Predictions of a model fitted to DFT for possibly hypothetical materials:

When Cu(111) on SrMoO4(001) (scheelite structure) is calculated with ML-r²SCAN+rVV10 with HSE06 band edges, the barrier height ΦBn is 0.94 eV. We ran ML-r2SCAN on TmSc(BO3)2 [R-3] (remark: 4f levels left out) and found that its estimated band gap Eg is 5.24 eV.